Formula & Symmetry & Case & Theory & Remark & Defect formation energy at mid-gap [eV] \\
\hline
bismuth gallium oxide Bi$_3$Ga$_5$O$_{12}$ & Ia$\bar{3}$d, cubic & native Bi interstitial, in the growth that favours it most & ML-r2SCAN with HSE06 band edges & further charges may be stable & 6.02 \\